Q: What does ML-r2SCAN meta-GGA give for Bi₂SnScZr₂Ba₄ (I4mm, tetragonal)?
A: The electrical resistivity at 300 K is 120 uOhm cm.

Task: estimate the ML-r2SCAN meta-GGA result for CdAc₆Se₅ (C2/m, monoclinic).
Answer: electrical resistivity at 300 K 42.9 uOhm cm

Q: What does ML-r2SCAN meta-GGA give for Cr₇Ti₇Ta₂ (C2/m, monoclinic)?
A: The electrical resistivity at 300 K is 91 uOhm cm.

Task: estimate the ML-r2SCAN meta-GGA result for AuCs₂H₂ (R3̄m, rhombohedral).
Answer: electrical resistivity at 300 K 48 uOhm cm

Q: What does ML-DFT (PBEsol) give for Fe2GaSi (F-43m)?
A: The electrical resistivity at 300 K is 24.7 uOhm cm.

Q: What does ML-PBEsol + SOC give for PdTi₂S₆ (C2/m, monoclinic)?
A: The electrical resistivity at 300 K is 88 uOhm cm.

Q: What does ML-r2SCAN meta-GGA give for Ta₆ClN (Pc, monoclinic)?
A: The electrical resistivity at 300 K is 95 uOhm cm.

Q: What does ML-PBEsol + SOC give for IrSb (P63/mmc)?
A: The electrical resistivity at 300 K is 24.6 uOhm cm.